Surrogate-model predictions

cubic HfRu(111)/tetragonal Ga2AsP(001) [zincblende (100)] interface / ML-predicted r2SCAN+rVV10 (remark: this method failed a lab check: work of separation) / work of separation 3.39 J m-2
Cmcm Fe3Al2Si4(001) on Fm-3m Ni(100) / ML-predicted r2SCAN+rVV10 / work of separation 4.7 J m-2
hexagonal TaS2(0001)/β-ZrMo2O8(20-1) interface / ML-predicted r2SCAN+rVV10 (remark: this method failed a lab check: work of separation) / work of separation 0.24 J m-2
tetragonal TaO2(100)/rhombohedral Bi4Te3(10-14) interface / ML-predicted r2SCAN+rVV10 (remark: this method failed a lab check: work of separation) / work of separation 0.63 J m-2